# Surrogate-model predictions for real and hypothetical materials

* double-layer Ta₂PtSe₆: ML-r²SCAN+rVV10 (remark: this method failed a lab check) work of separation W_sep 0.343 J/m2
* double-layer ThTe₃: ML-r²SCAN+rVV10 (remark: this method failed a lab check) work of separation W_sep 0.294 J/m2
* bilayer NbOsSe4: ML-r²SCAN+rVV10 (remark: this method failed a lab check) work of separation W_sep 0.366 J/m2
* double-layer BeBr₂: ML-r²SCAN+rVV10 (remark: this method failed a lab check) work of separation W_sep 0.162 J/m2
* double-layer Ta₃SiTe₆: ML-r²SCAN+rVV10 (remark: this method failed a lab check) work of separation W_sep 0.362 J/m2
* double-layer Ca₂CuO₂I₂: ML-r²SCAN+rVV10 (remark: this method failed a lab check) work of separation W_sep 0.254 J/m2
* double-layer Na₂Hf(OH)₆: ML-r²SCAN+rVV10 (remark: this method failed a lab check) work of separation W_sep 0.456 J/m2
* double-layer LaOI: ML-r²SCAN+rVV10 (remark: this method failed a lab check) work of separation W_sep 0.257 J/m2
* bilayer Bi2SeS2: ML-r²SCAN+rVV10 (remark: this method failed a lab check) work of separation W_sep 0.273 J/m2
* bilayer P: ML-r²SCAN+rVV10 (remark: this method failed a lab check) work of separation W_sep 0.374 J/m2
* double-layer HfNI: ML-r²SCAN+rVV10 (remark: this method failed a lab check) work of separation W_sep 0.277 J/m2
* double-layer NbOsS₄: ML-r²SCAN+rVV10 (remark: this method failed a lab check) work of separation W_sep 0.370 J/m2
* bilayer NiI2: ML-r²SCAN+rVV10 (remark: this method failed a lab check) work of separation W_sep 0.228 J/m2
* double-layer ZrTe₃: ML-r²SCAN+rVV10 (remark: this method failed a lab check) work of separation W_sep 0.376 J/m2
* bilayer Ta2AgS4: ML-r²SCAN+rVV10 (remark: this method failed a lab check) work of separation W_sep 0.404 J/m2
* double-layer Co₂Te: ML-r²SCAN+rVV10 (remark: this method failed a lab check) work of separation W_sep 0.408 J/m2
* bilayer Ti5P2S4: ML-r²SCAN+rVV10 (remark: this method failed a lab check) work of separation W_sep 0.396 J/m2
* double-layer BiCI: ML-r²SCAN+rVV10 (remark: this method failed a lab check) work of separation W_sep 0.263 J/m2
* double-layer P₄Co₂PdSe₁₂: ML-r²SCAN+rVV10 (remark: this method failed a lab check) work of separation W_sep 0.283 J/m2
* double-layer TaI₂Te₂: ML-r²SCAN+rVV10 (remark: this method failed a lab check) work of separation W_sep 0.257 J/m2
* bilayer ZrTiTe4: ML-r²SCAN+rVV10 (remark: this method failed a lab check) work of separation W_sep 0.343 J/m2
* bilayer WS2 (group 160): ML-r²SCAN+rVV10 (remark: this method failed a lab check) work of separation W_sep 0.344 J/m2
* bilayer YTe3: ML-r²SCAN+rVV10 (remark: this method failed a lab check) work of separation W_sep 0.380 J/m2
* double-layer Mg₂FeO₃Br: ML-r²SCAN+rVV10 (remark: this method failed a lab check) work of separation W_sep 0.297 J/m2
* double-layer ZrTiSe₄: ML-r²SCAN+rVV10 (remark: this method failed a lab check) work of separation W_sep 0.310 J/m2
* double-layer SrPS₃: ML-r²SCAN+rVV10 (remark: this method failed a lab check) work of separation W_sep 0.230 J/m2
* double-layer Ta₂NiS₆: ML-r²SCAN+rVV10 (remark: this method failed a lab check) work of separation W_sep 0.328 J/m2
* double-layer CoCl₂: ML-r²SCAN+rVV10 (remark: this method failed a lab check) work of separation W_sep 0.207 J/m2
* double-layer CaSO₃: ML-r²SCAN+rVV10 (remark: this method failed a lab check) work of separation W_sep 0.302 J/m2
* double-layer Bi₂TeSe₂: ML-r²SCAN+rVV10 (remark: this method failed a lab check) work of separation W_sep 0.291 J/m2
* double-layer AgC₂N₂H₂S₂I: ML-r²SCAN+rVV10 (remark: this method failed a lab check) work of separation W_sep 0.267 J/m2
* double-layer LuSBr: ML-r²SCAN+rVV10 (remark: this method failed a lab check) work of separation W_sep 0.220 J/m2